Surrogate-model predictions for materials that may not exist (not calculations).

- AlGaN (Al fraction 0.1875)/InGaN (In fraction 0.375) heterojunction on ZnO(10−10): ML-HSE06 + spin-orbit coupling (remark: this method failed a lab check) barrier height for holes going from Al0.1875Ga0.8125N to In0.375Ga0.625N -0.4 eV
- Si0.125Ge0.875/Si0.75Ge0.25 on Ge(001): ML-HSE06 + spin-orbit coupling (remark: this method failed a lab check) barrier height for holes going from Si0.125Ge0.875 to Si0.75Ge0.25 0.3 eV
- In0.125Al0.875As0.5625Sb0.4375/AlGaSb (Al fraction 0.6875) heterojunction on GaSb(001): ML-HSE06 + spin-orbit coupling (remark: this method failed a lab check) barrier height for holes going from In0.125Al0.875As0.5625Sb0.4375 to Al0.6875Ga0.3125Sb -0.3 eV
- AlAs0.375P0.375Sb0.25/Al0.75Ga0.25As0.375Sb0.625 heterojunction on InAs(001): ML-HSE06 + spin-orbit coupling (remark: this method failed a lab check) barrier height for holes going from AlAs0.375P0.375Sb0.25 to Al0.75Ga0.25As0.375Sb0.625 -0.2 eV
- AlGaAs (Al fraction 0.75)/GaAsP (P fraction 0.375) heterojunction on Al0.9375Ga0.0625As(001): ML-HSE06 + spin-orbit coupling (remark: this method failed a lab check) barrier height for holes going from Al0.75Ga0.25As to GaAs0.625P0.375 -0.4 eV
- GaAs0.75Sb0.25/In0.375Ga0.625As0.3125P0.6875 on GaAs(001): ML-HSE06 + spin-orbit coupling (remark: this method failed a lab check) barrier height for holes going from GaAs0.75Sb0.25 to In0.375Ga0.625As0.3125P0.6875 0.6 eV
- In0.625Ga0.375As0.25P0.75/In0.5Ga0.5As0.8125P0.1875 heterojunction on InP(001): ML-HSE06 + spin-orbit coupling (remark: this method failed a lab check) barrier height for holes going from In0.625Ga0.375As0.25P0.75 to In0.5Ga0.5As0.8125P0.1875 -0.2 eV
- InGaAs (In fraction 0.5625)/Zn0.3125Cd0.4375Mg0.25S heterojunction on GaAs(001): ML-HSE06 + spin-orbit coupling (remark: this method failed a lab check) barrier height for holes going from In0.5625Ga0.4375As to Zn0.3125Cd0.4375Mg0.25S 1.9 eV
- InAsP (P fraction 0.9375)/AlAs heterojunction on InAs(001): ML-HSE06 + spin-orbit coupling (remark: this method failed a lab check) barrier height for holes going from InAs0.0625P0.9375 to AlAs 0.0 eV
- InGaP (In fraction 0.8125)/GaAs heterojunction on GaSb(110): ML-HSE06 + spin-orbit coupling (remark: this method failed a lab check) barrier height for holes going from In0.8125Ga0.1875P to GaAs -0.5 eV
- In0.625Al0.1875Ga0.1875P/In0.75Al0.25As0.5625P0.4375 heterojunction on GaAs(001): ML-HSE06 + spin-orbit coupling (remark: this method failed a lab check) barrier height for holes going from In0.625Al0.1875Ga0.1875P to In0.75Al0.25As0.5625P0.4375 -0.4 eV
- AlGaSb (Al fraction 0.1875)/GaAs heterojunction on AlAs0.1875P0.8125(001): ML-HSE06 + spin-orbit coupling (remark: this method failed a lab check) barrier height for holes going from Al0.1875Ga0.8125Sb to GaAs 1.1 eV
- In0.5Ga0.5As0.9375Sb0.0625/AlAs on Ge(110): ML-HSE06 + spin-orbit coupling (remark: this method failed a lab check) barrier height for holes going from In0.5Ga0.5As0.9375Sb0.0625 to AlAs 0.9 eV
- InGaAs (In fraction 0.625)/In0.5Al0.125Ga0.375As0.6875Sb0.3125 heterojunction on InP(001): ML-HSE06 + spin-orbit coupling (remark: this method failed a lab check) barrier height for holes going from In0.625Ga0.375As to In0.5Al0.125Ga0.375As0.6875Sb0.3125 -0.3 eV
- In0.25Ga0.75As0.25Sb0.75/CdSe on GaSb(110): ML-HSE06 + spin-orbit coupling (remark: this method failed a lab check) barrier height for holes going from In0.25Ga0.75As0.25Sb0.75 to CdSe 1.4 eV
- GaAs/Si heterojunction on AlAs0.8125Sb0.1875(001): ML-HSE06 + spin-orbit coupling (remark: this method failed a lab check) barrier height for holes going from GaAs to Si 0.1 eV
- In0.5625Al0.4375As0.9375P0.0625/In0.1875Al0.8125As0.625Sb0.375 on In0.215Ga0.785As(001): ML-HSE06 + spin-orbit coupling (remark: this method failed a lab check) barrier height for holes going from In0.5625Al0.4375As0.9375P0.0625 to In0.1875Al0.8125As0.625Sb0.375 -0.3 eV
- GaAsSb (Sb fraction 0.5)/InAlAs (In fraction 0.1875) heterojunction on AlAs0.75Sb0.25(001): ML-HSE06 + spin-orbit coupling (remark: this method failed a lab check) barrier height for holes going from GaAs0.5Sb0.5 to In0.1875Al0.8125As 0.9 eV
- In0.625Al0.375As/InAs on Al0.0625Ga0.9375Sb(001): ML-HSE06 + spin-orbit coupling (remark: this method failed a lab check) barrier height for holes going from In0.625Al0.375As to InAs -0.1 eV
- InGaAs (In fraction 0.25)/AlAsP (P fraction 0.4375) heterojunction on InP(110): ML-HSE06 + spin-orbit coupling (remark: this method failed a lab check) barrier height for holes going from In0.25Ga0.75As to AlAs0.5625P0.4375 0.6 eV
- In0.5625Al0.4375As/Al0.3125Ga0.6875As on GaSb(001): ML-HSE06 + spin-orbit coupling (remark: this method failed a lab check) barrier height for holes going from In0.5625Al0.4375As to Al0.3125Ga0.6875As -0.3 eV
- Ge/SiGe (Ge fraction 0.1875) heterojunction on Si0.125Ge0.875(001): ML-HSE06 + spin-orbit coupling (remark: this method failed a lab check) barrier height for holes going from Ge to Si0.8125Ge0.1875 0.5 eV
- InGaAs (In fraction 0.375)/InAlAs (In fraction 0.625) heterojunction on In0.25Al0.75As(001): ML-HSE06 + spin-orbit coupling (remark: this method failed a lab check) barrier height for holes going from In0.375Ga0.625As to In0.625Al0.375As 0.1 eV
- In0.6875Ga0.3125As0.25P0.75/In0.625Al0.125Ga0.25As heterojunction on InP(001): ML-HSE06 + spin-orbit coupling (remark: this method failed a lab check) barrier height for holes going from In0.6875Ga0.3125As0.25P0.75 to In0.625Al0.125Ga0.25As -0.2 eV